# Predictions of a model fitted to DFT (not simulated directly)

crystal, method, unrelaxed interfacial cleavage energy [J/m²]
monolayer HfS2 on RhTe2, ML-r²SCAN+rVV10, 0.26
Cu (100)/1L antimonene junction, ML-r²SCAN+rVV10, 1.25
monolayer SnSe on AuAl2(111), ML-r²SCAN+rVV10, 1.16
ZrSiTe/1L PbI2 junction, ML-r²SCAN+rVV10, 0.19
Td-WTe2/1L MoSi2N4 junction, ML-r²SCAN+rVV10, 0.26
Tl (10-10)/1L PdS2 junction, ML-r²SCAN+rVV10, 0.47
In (101)/1L WSe2 junction, ML-r²SCAN+rVV10, 0.39
monolayer WSSe (Se side down) on VTe2, ML-r²SCAN+rVV10, 0.29
monolayer phosphorene on WSi2(110), ML-r²SCAN+rVV10, 1.93
VS2/1L PtTe2 junction, ML-r²SCAN+rVV10, 0.34
VSe2/1L α-In2Se3 (octahedral In down) junction, ML-r²SCAN+rVV10, 0.25
Fe (100)/1L SnO junction, ML-r²SCAN+rVV10, 1.75